Estimates for ideal, clean interfaces

At the ML-predicted r²SCAN+rVV10 level, TiAl(101) grown on Mg2PN3(100) (remark: this method failed a lab check: work of separation) shows a work per unit area to separate the interface into two free surfaces of 1.52 J m⁻².
At the ML-predicted r²SCAN+rVV10 level, PaIr3(100) grown on BiS2(10-1) (remark: this method failed a lab check: work of separation) shows a work per unit area to separate the interface into two free surfaces of 3.24 J m⁻².
According to ML-predicted r²SCAN+rVV10, NiAs(10-11) grown on TaSe3(10-1) has a work per unit area to separate the interface into two free surfaces of 0.7 J m⁻².
According to ML-predicted r²SCAN+rVV10, I41/amd YSi2(103) on Pmmn RuB2(100) has a work per unit area to separate the interface into two free surfaces of 2.7 J m⁻².
According to ML-predicted r²SCAN+rVV10, PrB6(111) grown on Ba3Nb2O8(0001) (remark: this method failed a lab check: work of separation) has a work per unit area to separate the interface into two free surfaces of 0.77 J m⁻².
According to ML-predicted r²SCAN+rVV10, P-31c Ti3O(10-11) on Pm-3m TbZn(110) has a work per unit area to separate the interface into two free surfaces of 3.03 J m⁻².
According to ML-predicted r²SCAN+rVV10, Ir(110) grown on PrScO3(101) (remark: this method failed a lab check: work of separation) has a work per unit area to separate the interface into two free surfaces of 2.43 J m⁻².
According to ML-predicted r²SCAN+rVV10, Ti2AlN(0001) grown on Mo2C(101) has a work per unit area to separate the interface into two free surfaces of 4.81 J m⁻².